Calculated results with some random noise added

approximate HSE06 gives Mg on Zr's site next to Y on Zr's site in monoclinic ZrO2 a binding energy evaluated at mid-gap of -0.12 eV.

approximate HSE06 gives a V_O vacancy next to a H_i interstitial in polar orthorhombic HfO2 (remark: the atom fills the vacancy) a binding energy when E_F lies at mid-gap of 0.95 eV.